Values estimated by a neural network for possibly hypothetical materials (not first-principles results).

[ML-hybrid DFT (HSE06)] LaCu6O8Br (#225): estimated energy band gap = 0.00 eV
[ML-hybrid DFT (HSE06)] K2CaTiTe4 (#57): estimated energy band gap = 1.81 eV
[ML-hybrid DFT (HSE06)] Au5Mg4Te (#123): estimated energy band gap = 0.00 eV
[ML-hybrid DFT (HSE06)] Ba4TaAgTe2O13 (#62): estimated energy band gap = 3.38 eV